| formula | symmetry | system | theory | remark | result |
|---|---|---|---|---|---|
| CrNaTeOF6 | P21/c, no. 14 | - | ML-r²SCAN | - | estimated bandgap 3.34 eV |
| BaCrF6 | C2/m, no. 12 | - | ML-r²SCAN+U | - | shear modulus of elasticity 21.2 GPa |
| Sr2CrRe2O12 | Cmc21, no. 36 | - | ML-r²SCAN | - | shear modulus of elasticity 15.7 GPa |
| Ge2Se5 | P2/c, no. 13 | v(Se) center, at the allowed chemical potentials that minimize its formation energy | ML-r²SCAN+rVV10 with HSE06 band edges | further charges may be stable | energy of defect formation with the Fermi level at the gap centre 0.73 eV |
| LaVO4 | C2/m, no. 12 | - | ML-GW (G0W0@r²SCAN) | - | estimated bandgap 5.63 eV |
| (210) Sc2TlTe surface | Pbcm, no. 57 | - | ML-r²SCAN | - | workfunction 3.68 eV |
| Ba4Sr2Nd2Sn4O17 | Amm2, no. 38 | - | ML-HSE06 | 4f levels left out | estimated bandgap 4.42 eV |
| rhombohedral RbErO2 (10-14)/cubic GaAs (111)B stack | - | - | ML-r²SCAN+rVV10 with HSE06 band edges | 4f levels left out | VBO (RbErO2 relative to GaAs) -2.44 eV |
| CaCdO2 | Pc, no. 7 | temp. 300 K | ML-r²SCAN | - | phonon thermal conductivity of the isotopically pure crystal 7.5 W m-1 K-1 |
| Au (001)/Nb2C (0001) interface | - | - | ML-r²SCAN+rVV10 | this method failed a lab check | work of separation 4.20 J/m2 |
| Be3Lu on amorphous HfO2 | - | - | ML-r²SCAN | a learned potential made the glass | unrelaxed work of adhesion 3.55 J/m2 |
| film of cubic PdCu3 (110) on orthorhombic PdS2 (001) | - | - | ML-r²SCAN+rVV10 | this method failed a lab check | work of separation 1.61 J/m2 |
| SmZrNi8B2 | P6/mmm, no. 191 | - | ML-r²SCAN, quasi-harmonic to first order | - | mean linear thermal expansion coefficient at 300 K from r2SCAN 9.9 ppm/K |
| (100) CuSbHf2N4 surface | P21/c, no. 14 | - | ML-r²SCAN | - | ionisation energy 4.64 eV |
| amorphous SiO2/HfO2 with an oxide layer of 75% Ra and 25% Dy | - | - | ML-r²SCAN | a learned potential made the glass; this method failed a lab check; the HfO2 is largely crystalline | threshold voltage shift ΔVth -0.944 V |
| (010) Sr2V3Bi7O20 surface | P1, no. 1 | - | ML-r²SCAN | - | ionisation energy 6.20 eV |
| Zn2AlSi3 | Fmmm, no. 69 | - | ML-r²SCAN | - | estimated bandgap 0.00 eV |
| AlGaN2 (10-10)–VSi2 interface | - | - | ML-r²SCAN | - | areal energy density of the interface 2.07 J/m2 |
| Rh (001)/Ta2O5 (110) interface | - | - | ML-r²SCAN+rVV10 with HSE06 band edges | - | Schottky barrier to the conduction band 2.04 eV |
| monolayer GeS on Ir(111) | - | - | ML-r²SCAN+rVV10 | - | rigid work of separation 2.16 J/m2 |
| amorphous In51W37Ga12 oxide | - | - | ML-r²SCAN with HSE06's shift | a learned potential made the glass; this method failed a lab check | estimated Tauc band gap 3.85 eV |
| Pd2CuAu | R-3m | (0001) surface | ML-r²SCAN | - | workfunction 5.15 eV |
| film of crystalline Tc on a-Al2O3, with 7 O/nm² at the interface | - | - | ML-r²SCAN | a learned potential made the glass; this method failed a lab check | EWF 5.49 eV |
| amorphous Sc0.9Nb0.1O1.6 on GaN | - | - | ML-r²SCAN with hybrid band edges | a learned potential made the glass; this method failed a lab check | conduction band offset (Sc0.9Nb0.1O1.6 minus GaN) 1.50 eV |